a-IGZO (In:Ga:Zn = 53:30:17)
functional: ML-r²SCAN+rVV10
remark: a learned potential made the glass
energy of formation ΔE$_f$: -1.8 eV per atom

a-S-Ge-Ta (26 at.% Ge and 15 at.% Ta, balance S)
functional: ML-r²SCAN+rVV10
remark: a learned potential made the glass
energy of formation ΔE$_f$: -0.5 eV per atom

amorphous zinc zirconium oxide (Zn$_{0.73}$Zr$_{0.27}$O$_{1.27}$)
functional: ML-r²SCAN+rVV10
remark: a learned potential made the glass
energy of formation ΔE$_f$: -2.3 eV per atom

amorphous Hf51Al30Si11La8 oxide
functional: ML-r²SCAN+rVV10
remark: a learned potential made the glass
energy of formation ΔE$_f$: -3.5 eV per atom

amorphous titanium scandium phosphorus zirconium oxide (Ti$_{0.37}$Sc$_{0.27}$P$_{0.2}$Zr$_{0.16}$O$_{1.965}$)
functional: ML-r²SCAN+rVV10
remark: a learned potential made the glass
energy of formation ΔE$_f$: -3.3 eV per atom

a-Fe-B-Si-Co (31 at.% B, 17 at.% Si and 13 at.% Co, balance Fe)
functional: ML-r2SCAN meta-GGA
remark: a learned potential made the glass
energy of formation ΔE$_f$: -0.1 eV per atom

a-Sr$_{21.5}$Si$_{20.6}$O$_{48}$N$_{9.8}$
functional: ML-r²SCAN+rVV10
remark: a learned potential made the glass
energy of formation ΔE$_f$: -2.9 eV per atom

amorphous Si81Te13Sn6 oxide
functional: ML-r²SCAN+rVV10
remark: a learned potential made the glass
energy of formation ΔE$_f$: -2.7 eV per atom

Ni-B-Cr metallic glass (28 at.% B and 14 at.% Cr, balance Ni)
functional: ML-r2SCAN meta-GGA
remark: a learned potential made the glass
energy of formation ΔE$_f$: -0.1 eV per atom

a-Hf$_{24.3}$Al$_{20.7}$O$_{5.5}$N$_{49.5}$
functional: ML-r²SCAN+rVV10
remark: a learned potential made the glass
energy of formation ΔE$_f$: -1.8 eV per atom

a-SiC$_{0.156}$N$_{0.406}$ (mass density 1.967 g cm⁻³)
functional: ML-r²SCAN+rVV10
remark: a learned potential made the glass
energy of formation ΔE$_f$: -0.1 eV per atom

amorphous Si90Mg10 oxynitride with 13% N
functional: ML-r²SCAN+rVV10
remark: a learned potential made the glass
energy of formation ΔE$_f$: -2.7 eV per atom

a-Si-Ga-Se-Te (30 at.% Ga, 21 at.% Se and 4 at.% Te, balance Si)
functional: ML-r²SCAN+rVV10
remark: a learned potential made the glass
energy of formation ΔE$_f$: -0.1 eV per atom

amorphous boron silicon calcium oxide (B$_{0.67}$Si$_{0.22}$Ca$_{0.11}$O$_{1.555}$)
functional: ML-r²SCAN+rVV10
remark: a learned potential made the glass
energy of formation ΔE$_f$: -2.7 eV per atom

a-B$_{0.567}$C$_{0.433}$:H (10 at.% H, mass density 2.522 g cm⁻³)
functional: ML-r²SCAN+rVV10
remark: a learned potential made the glass
energy of formation ΔE$_f$: 0.3 eV per atom

amorphous silicon boron barium oxide (Si$_{0.62}$B$_{0.22}$Ba$_{0.16}$O$_{1.73}$)
functional: ML-r²SCAN+rVV10
remark: a learned potential made the glass
energy of formation ΔE$_f$: -3.0 eV per atom

amorphous Si60B29C11 at 2.236 g/cm³
functional: ML-r²SCAN+rVV10
remark: a learned potential made the glass
energy of formation ΔE$_f$: 0.3 eV per atom

a-Si$_{33}$Al$_{4.9}$O$_{39.1}$N$_{22.9}$
functional: ML-r²SCAN+rVV10
remark: a learned potential made the glass
energy of formation ΔE$_f$: -2.2 eV per atom

amorphous aluminum zinc oxide (Al$_{0.62}$Zn$_{0.38}$O$_{1.31}$)
functional: ML-r²SCAN+rVV10
remark: a learned potential made the glass
energy of formation ΔE$_f$: -2.7 eV per atom

a-Se-Ge-Te (29 at.% Ge and 14 at.% Te, balance Se)
functional: ML-r²SCAN+rVV10
remark: a learned potential made the glass
energy of formation ΔE$_f$: -0.1 eV per atom

a-Se-S-Sb (19 at.% S and 14 at.% Sb, balance Se)
functional: ML-r²SCAN+rVV10
remark: a learned potential made the glass
energy of formation ΔE$_f$: 0.0 eV per atom

amorphous tantalum silicon zirconium oxide (Ta$_{0.62}$Si$_{0.24}$Zr$_{0.14}$O$_{2.31}$)
functional: ML-r²SCAN+rVV10
remark: a learned potential made the glass
energy of formation ΔE$_f$: -3.1 eV per atom

amorphous germanium hafnium titanium bismuth oxide (Ge$_{0.52}$Hf$_{0.29}$Ti$_{0.14}$Bi$_{0.05}$O$_{1.975}$)
functional: ML-r²SCAN+rVV10
remark: a learned potential made the glass
energy of formation ΔE$_f$: -2.5 eV per atom

amorphous Ta81Ti19 oxide
functional: ML-r²SCAN+rVV10
remark: a learned potential made the glass
energy of formation ΔE$_f$: -3.1 eV per atom

amorphous Ca40Nb18Co28Ti14
functional: ML-r2SCAN meta-GGA
remark: a learned potential made the glass
energy of formation ΔE$_f$: 0.2 eV per atom

a-Ga-Se-P (30 at.% Se and 27 at.% P, balance Ga)
functional: ML-r²SCAN+rVV10
remark: a learned potential made the glass
energy of formation ΔE$_f$: -0.5 eV per atom

a-Se-Sb-Sn-As (11 at.% Sb, 8 at.% Sn and 6 at.% As, balance Se)
functional: ML-r²SCAN+rVV10
remark: a learned potential made the glass
energy of formation ΔE$_f$: -0.1 eV per atom

Zr-Ta-Mg metallic glass (34 at.% Ta and 5 at.% Mg, balance Zr)
functional: ML-r2SCAN meta-GGA
remark: a learned potential made the glass
energy of formation ΔE$_f$: 0.2 eV per atom

amorphous Ti80Sn20 oxide
functional: ML-r²SCAN+rVV10
remark: a learned potential made the glass
energy of formation ΔE$_f$: -3.0 eV per atom

amorphous Sr47Ta34Al19 oxide
functional: ML-r²SCAN+rVV10
remark: a learned potential made the glass
energy of formation ΔE$_f$: -3.3 eV per atom

a-Te-Si-As (36 at.% Si and 23 at.% As, balance Te)
functional: ML-r²SCAN+rVV10
remark: a learned potential made the glass
energy of formation ΔE$_f$: 0.1 eV per atom

a-Sn-Bi-Al-O (cation ratio Sn:Bi:Al = 77:18:5)
functional: ML-r²SCAN+rVV10
remark: a learned potential made the glass
energy of formation ΔE$_f$: -1.8 eV per atom